Crystal & Theory & Remark & Gate electrode EWF [eV] \\
\hline
Mn3Ru on top of Al2O3 & ML-DFT (r2SCAN) & a learned potential made the glass; this method failed a lab check & 4.3 \\
Hf3Os on amorphous HfSiO4 & ML-DFT (r2SCAN) & a learned potential made the glass; this method failed a lab check & 3.9 \\
crystalline MoAuC2 on top of HfSiO4, with 4.5 interfacial O atoms per nm² & ML-DFT (r2SCAN) & a learned potential made the glass; this method failed a lab check & 4.7 \\
crystalline ZrRe on top of HfO2 & ML-DFT (r2SCAN) & a learned potential made the glass; this method failed a lab check & 3.6 \\
CaW on top of Al2O3 & ML-DFT (r2SCAN) & a learned potential made the glass; this method failed a lab check & 3.3 \\
Ca3In on top of HfO2 & ML-DFT (r2SCAN) & a learned potential made the glass; this method failed a lab check & 3.2 \\
crystalline Zr3ScC4 on amorphous SiO2 & ML-DFT (r2SCAN) & a learned potential made the glass; this method failed a lab check & 3.6 \\
largely disordered Ir3Nb on top of Al2O3 & ML-DFT (r2SCAN) & a learned potential made the glass; this method failed a lab check & 4.8 \\
CaSr on top of SiO2 & ML-DFT (r2SCAN) & a learned potential made the glass; this method failed a lab check & 2.9 \\
Fe3Ta on top of Al2O3 & ML-DFT (r2SCAN) & a learned potential made the glass; this method failed a lab check & 4.1 \\
crystalline PtMg on top of HfO2 & ML-DFT (r2SCAN) & a learned potential made the glass; this method failed a lab check & 4.0 \\
Mo3Y on top of Al2O3, with 7 interfacial O atoms per nm² & ML-DFT (r2SCAN) & a learned potential made the glass; this method failed a lab check & 3.5 \\
V3Zr on top of Al2O3 & ML-DFT (r2SCAN) & a learned potential made the glass; this method failed a lab check & 3.7 \\
CdPt on top of ZrO2 & ML-DFT (r2SCAN) & a learned potential made the glass; this method failed a lab check & 4.3 \\
Mo3Lu on top of Al2O3, with 2 interfacial O atoms per nm² & ML-DFT (r2SCAN) & a learned potential made the glass; this method failed a lab check & 3.7 \\
Mg3Ta on top of SiO2 & ML-DFT (r2SCAN) & a learned potential made the glass; this method failed a lab check & 3.3 \\
crystalline W3Ag on top of ZrO2 & ML-DFT (r2SCAN) & a learned potential made the glass; this method failed a lab check & 3.9 \\
crystalline Mo3ZrN4 on top of Al2O3 & ML-DFT (r2SCAN) & a learned potential made the glass; this method failed a lab check & 3.4 \\
Y3W on top of HfO2 & ML-DFT (r2SCAN) & a learned potential made the glass; this method failed a lab check & 3.3 \\
V3Al on top of Al2O3 & ML-DFT (r2SCAN) & a learned potential made the glass; this method failed a lab check & 3.8 \\
crystalline ScTiN2 on top of SiO2 & ML-DFT (r2SCAN) & a learned potential made the glass; this method failed a lab check & 3.4 \\
Ru3Sn on amorphous Al2O3 & ML-DFT (r2SCAN) & a learned potential made the glass; this method failed a lab check & 4.4 \\
crystalline Nb3TaC4 on amorphous HfO2 & ML-DFT (r2SCAN) & a learned potential made the glass; this method failed a lab check & 4.0 \\
Re3Ru on top of ZrO2, with 7 interfacial O atoms per nm² & ML-DFT (r2SCAN) & a learned potential made the glass; this method failed a lab check & 4.9 \\
crystalline GaN on amorphous HfO2 & ML-DFT (r2SCAN) & a learned potential made the glass; this method failed a lab check & 4.1 \\
crystalline WC on top of SiO2 & ML-DFT (r2SCAN) & a learned potential made the glass; this method failed a lab check & 4.2 \\
Ga3Cu on top of HfO2 & ML-DFT (r2SCAN) & a learned potential made the glass; this method failed a lab check & 3.9 \\
crystalline Hf3WC4 on top of ZrO2, with 4.5 interfacial O atoms per nm² & ML-DFT (r2SCAN) & a learned potential made the glass; this method failed a lab check & 3.6 \\
Ni3Au on amorphous HfO2 & ML-DFT (r2SCAN) & a learned potential made the glass; this method failed a lab check & 4.4 \\
BiMo on top of Al2O3, with 7 interfacial O atoms per nm² & ML-DFT (r2SCAN) & a learned potential made the glass; this method failed a lab check & 5.0 \\
ScLa on amorphous ZrO2 & ML-DFT (r2SCAN) & a learned potential made the glass; this method failed a lab check & 3.6 \\
crystalline MoTiN2 on amorphous HfSiO4 with 4.5 O/nm² between them & ML-DFT (r2SCAN) & a learned potential made the glass; this method failed a lab check & 5.6 \\